Surrogate-model predictions

We ran surrogate hybrid DFT (HSE06) on Si_Ge–Be_Ge in Ge-I and found that its pairing energy ((Be_Ge–Si_Ge)^{2-} from Be_Ge^{2-} + Si_Ge^{0}, isolated defects minus complex) is -0.11 eV.
When Lu on Hf's site next to interstitial Be in monoclinic HfO2 [P21/c] is calculated with estimated hybrid DFT (HSE06), the pairing energy ((Lu_Hf–Be_i)^{+} from Lu_Hf^{-} + Be_i^{2+}, isolated defects minus complex) is 0.67 eV.
We ran surrogate hybrid DFT (HSE06) on Mn on B's site next to a vacancy of B in BN [F-43m] and found that its pairing energy ((Mn_B–V_B)^{-} from Mn_B^{0} + V_B^{-}, isolated defects minus complex) is 2.55 eV.
We ran ML-hybrid DFT (HSE06) on a vacancy of Ge next to a vacancy of Ge in α-quartz GeO2 [P3121] and found that its pairing energy (EF at the CBM, isolated defects minus complex) is -3.55 eV.
When Si on Zr's site next to Sn on Zr's site in monoclinic ZrO2 [P21/c] is calculated with ML-estimated hybrid DFT (HSE06), the pairing energy (Fermi level at the host's own trapped hole's level, isolated defects minus complex) is 0.16 eV.
When Mg on Si's site next to Te on O's site in alpha-quartz SiO2 [P3221] is calculated with estimated hybrid DFT (HSE06), the pairing energy ((Mg_Si–Te_O)^{2-} from Mg_Si^{2-} + Te_O^{0}, isolated defects minus complex) is 0.84 eV.
When Y_Al–C_Al in rhombohedral perovskite LaAlO3 is calculated with ML-estimated hybrid DFT (HSE06), the pairing energy ((C_Al–Y_Al)^{2+} from C_Al^{2+} + Y_Al^{0}, isolated defects minus complex) is 0.41 eV.
When Re_Si–Al_Si in β-Si3N4 [P63/m, #176] is calculated with ML-estimated hybrid DFT (HSE06), the pairing energy (EF at the VBM, isolated defects minus complex) is 0.58 eV.
When a pair made of interstitial oxygen and a bromine dopant on an arsenic site in zinc-blende GaAs [F4̄3m] is calculated with ML-predicted hybrid DFT (HSE06), the pairing energy ((Br_As–O_i)^{2+} from Br_As^{2+} + O_i^{0}, isolated defects minus complex) is 0.19 eV.
When In on B's site next to W on B's site in cubic BAs [F-43m] is calculated with ML-estimated hybrid DFT (HSE06), the pairing energy (neutral defects, isolated defects minus complex) is 0.07 eV.
When Ti_i–Fe_Ti in rutile (TiO2) is calculated with ML-hybrid DFT (HSE06), the pairing energy (EF at midgap, isolated defects minus complex) is 0.7 eV.
We ran surrogate hybrid DFT (HSE06) on Fe_i–Cl_i in diamond cubic Si and found that its pairing energy (neutral defects, isolated defects minus complex) is 0.7 eV.
When Na_i–Si_In in zinc-blende InP is calculated with ML-estimated hybrid DFT (HSE06), the pairing energy (neutral defects, isolated defects minus complex) is -0.4 eV.
When Zn_Ga–Ni_Ga in β-Ga2O3 [C2/m, #12] is calculated with ML-predicted hybrid DFT (HSE06), the pairing energy (EF at midgap, isolated defects minus complex) is -0.34 eV.
When Be_i–Ag_Al in alpha-Al2O3 is calculated with ML-predicted hybrid DFT (HSE06), the pairing energy ((Ag_Al–Be_i)^{2-} from Ag_Al^{2-} + Be_i^{0}, isolated defects minus complex) is 0.61 eV.